crystal & space group & system & functional & remark & result \\
\hline
CuMg2Nb2O8 & C2/c & - & ML-r2SCAN meta-GGA & - & conduction-band effective mass 9.0 m_0 \\
film of Ca3WO6(10-1) (P21/c) on GaF3(0001) (R-3c) & - & - & ML-r2SCAN+rVV10 & this method failed a lab check & work of separation W_sep 2.35 J/m² \\
Mg2ZrGeN4 & Pmn21 & Mg on the Zr site & ML-r2SCAN with HSE06 band edges & further charges may be stable & ε(0/−) − Ev 0.86 eV \\
NbIr–GaN(10-10) interface & - & - & ML-r2SCAN with HSE06 band edges & this method failed a lab check & n-type Schottky barrier 0.85 eV \\
La2ZrTe5 & Pnma & - & ML-HSE06 hybrid DFT & - & optical dielectric constant 11.8 \\
film of a-Sc0.6Ga0.4O0.91N0.39 on 4H-SiC & - & - & ML-r2SCAN with hybrid band edges & a learned potential made the glass; this method failed a lab check & conduction-edge offset (Sc0.6Ga0.4O0.91N0.39 relative to 4H-SiC) -0.06 eV \\
(Y2O3)0.488(SiO2)0.4(Al2O3)0.112 glass & - & - & ML-r2SCAN with HSE06's shift & a learned potential made the glass; this method failed a lab check & estimated band gap energy by the Tauc method 5.88 eV \\
CuNbF8 & C2/m & Cu vacancy, in the growth that favours it most & ML-r2SCAN with HSE06 band edges & further charges may be stable & E_form (EF at midgap) 4.42 eV \\